formula, symmetry, case, functional, remark, result
tetragonal Th3Sc8Pd4F, "P-4m2, tetragonal", -, ML-DFT (r2SCAN), -, ωp 2.11 eV
tetragonal MgZnBe2Te4, "I-4, tetragonal", -, ML-DFT (r2SCAN), -, ion-clamped dielectric constant (r²SCAN) 6.62
PtY on an amorphous SiO2 substrate, -, -, ML-DFT (r2SCAN), a learned potential made the glass, unrelaxed work of separation 1.79 J/m^2
cubic rubidium trifluorozincate (RbZnF3), "Pm-3m, cubic", "(111) slab, from the bulk band edges", ML-hybrid DFT (HSE06), -, valence band maximum below the vacuum level 7.98 eV